Approximate values from a learned model for materials that may not exist:

Calculations on amorphous Al93Fe7 oxide with ML-r²SCAN with HSE06's shift (remark: a learned potential made the glass; this method failed a lab check) yield an estimated Tauc optical gap of 4.51 eV.